Within ML-r2SCAN, BaHg4AuF14 (I4/m) is found to have an electron mass (in the ab plane) of 13 m_e. Within ML-r2SCAN, ScYAu2As4 (P4mm) is found to have a colour CIELAB (L*) of 79.